Estimated by a model fitted to DFT

[ML-estimated r²SCAN+rVV10] CuInSe2 (101) covered by PtSb (10-10) (remark: this method failed a lab check: work of separation): ideal work of separation = 0.66 J m-2
[ML-estimated r²SCAN+rVV10] Na (110) covered by Pd20Te7 (11-20): ideal work of separation = 1.46 J m-2
[ML-estimated r²SCAN+rVV10] TaBO4 (100) covered by Zr (0001) (remark: this method failed a lab check: work of separation): ideal work of separation = 2.99 J m-2
[ML-estimated r²SCAN+rVV10] MoC (10-10) covered by Cd (10-11): ideal work of separation = 2.05 J m-2